Surrogate-model predictions

| Compound | Space group | Case | Functional | Result |
|---|---|---|---|---|
| 2H-WSe2 | P63/mmc | first-neighbour pair formed by the Mn interstitial and the Te_Se substitutional defect | ML-predicted HSE06 | energy released by the reaction Te_Se(0) + Mn_i(+1) → Te_Se–Mn_i(+1) 0.05 eV |
| hexagonal La2O3 | - | Ga-on-La substitution directly beside the Na_La substitutional defect | ML-estimated HSE06 | binding energy (positive if they attract) (Ga_La(0) + Na_La(0) → Ga_La–Na_La(0)) 0.57 eV |
| wurtzite GaN | - | one Ba atom in place of a host Ga atom directly beside the Cl interstitial | ML-estimated HSE06 | binding energy of the complex formed via Ba_Ga(+1) + Cl_i(+1) → Ba_Ga–Cl_i(+2) 0.41 eV |
| rutile TiO2 | - | Fe on the Ti sublattice as a nearest neighbour of substitutional F on the O site | ML-predicted HSE06 | binding energy of the pair in charge state +3 -0.05 eV |
| bixbyite In2O3 | - | nearest-neighbor pair of an extra, interstitial Li atom and N at an O site | surrogate HSE06 | binding energy (positive if they attract) (N_O(+1) + Li_i(+1) → N_O–Li_i(+2)) -0.14 eV |
| monoclinic HfO2 | - | tellurium in place of one oxygen atom beside niobium at a hafnium site | ML-estimated HSE06 | binding energy with the Fermi level at the host's own trapped hole's level -1.61 eV |
| wurtzite ZnO | - | Cd on Zn's site next to a vacancy of O | ML-estimated HSE06 | binding energy (positive if they attract) (Cd_Zn(0) + v_O(+2) → Cd_Zn–v_O(+2)) 0.26 eV |
| litharge-type SnO | - | single Al atom replacing Sn as a nearest neighbour of Li at an interstitial site | estimated HSE06 | binding energy (positive if they attract) (Al_Sn(0) + Li_i(+1) → Al_Sn–Li_i(+1)) 0.13 eV |
| diamond | - | interstitial Cl directly beside the C monovacancy | surrogate HSE06 | neutral complex dissociation energy 8.35 eV |
| HfZrO4 | Pc | substitutional Al on the Hf site as a nearest neighbour of Te occupying one O site, an ordered alloy | estimated HSE06 | fixed-charge binding energy for Al_Hf(-1) + Te_O(+4) → Al_Hf–Te_O(+3) 3.04 eV |
| InGaZnO4 | P2/m | Fe on Zn's site next to a vacancy of O, an ordered alloy | ML-HSE06 | complex binding energy for total charge +2 0.24 eV |
| tetragonal GeO2 | - | Li on Ge's site next to a vacancy of O | estimated HSE06 | fixed-charge binding energy for Li_Ge(0) + v_O(+2) → Li_Ge–v_O(+2) 1.49 eV |